Task: estimate the ML-HSE06 result for the (111) surface of RbCdZrF7 [Cmcm] (from the bulk band edges).
Answer: E_vac − E_VBM 9.92 eV

Q: What does ML-r2SCAN+rVV10 give for a (101) slab of BiYS₃ [#11] (from the bulk band edges)?
A: The E_vac − E_VBM is 6.06 eV.

Task: estimate the ML-r2SCAN result for the (100) surface of NiSrCuO3 [C2/m] (from the bulk band edges).
Answer: E_vac − E_VBM 3.78 eV

Task: estimate the ML-r2SCAN result for the (10-10) surface of CaTa3NbO11 [P6322] (from the bulk band edges).
Answer: E_vac − E_VBM 7.79 eV

Task: estimate the ML-r2SCAN result for a (001) slab of Pd₂OF₂ [#141] (from the bulk band edges).
Answer: E_vac − E_VBM 6.69 eV

Task: estimate the ML-HSE06 result for a (112̄0) slab of BiSc(BO₃)₂ [#148] (from the bulk band edges).
Answer: E_vac − E_VBM 7.41 eV

Q: What does ML-r2SCAN+U give for a (001) slab of Sr₃NiNbO₆ [#15] (from the bulk band edges)?
A: The E_vac − E_VBM is 2.90 eV.

Task: estimate the ML-HSE06 result for the (103) surface of Sr3Lu2O6 [I4/mmm] (from the bulk band edges).
Answer: E_vac − E_VBM 3.99 eV

Q: What does ML-r2SCAN give for a (112̄) slab of Co₂Ga₄O₉ [#12] (from the bulk band edges)?
A: The E_vac − E_VBM is 6.88 eV.

Task: estimate the ML-r2SCAN+U result for a (112̄) slab of Sr₂FeO₃Cl [#2] (from the bulk band edges).
Answer: E_vac − E_VBM 5.01 eV

Task: estimate the ML-r2SCAN+rVV10 result for a (112̄0) slab of CdCaSe₂ [#160] (from the bulk band edges).
Answer: E_vac − E_VBM 5.53 eV

Task: estimate the ML-HSE06 result for the (110) surface of Ag2GeSe2S [Cmc21] (from the bulk band edges).
Answer: E_vac − E_VBM 5.98 eV